Compound  Space group  Functional  Δn(589 nm)
ordered Ba0.5Ca0.5F2  R-3m, no. 166  ML-r2SCAN shifted to the HSE06 gap  0.003
Cs2GeBr2Cl4  P2/m, no. 10  ML-r2SCAN+rVV10 shifted to the HSE06 gap  0.04
Rb2TiSeS2  Cmcm  ML-r2SCAN+rVV10 shifted to the HSE06 gap  0.6
Ni2MoO4  C2/m, no. 12  ML-r2SCAN+U shifted to the HSE06 gap  0.6